Surrogate-model predictions

1. ferroelectric orthorhombic HfO₂, chromium–carbon defect pair (Crᵢ–C_O): ML-estimated HSE06 (remark: shallow levels aren't counted) E(+8/+6) - E_VBM 1.88 eV
2. β-Ga₂O₃, diffusion of interstitial palladium, net charge 0: estimated HSE06 migration barrier 0.31 eV